Machine-learning estimates, not calculations

formula	case	method	binding energy (positive if they attract) (Fermi level at the valence band's top) [eV]
wurtzite GaN	nearest-neighbor pair of a gallium atom at an interstitial site and a C_i interstitial	estimated HSE06	-1.61